Surrogate-model predictions

ML-predicted HSE06 predicts that one S atom in place of a host O atom directly beside the Si-on-O substitution in ferroelectric orthorhombic HfO2 (remark: shallow levels aren't counted) has an energy of the +6/+4 transition above the valence band top of 2.39 eV.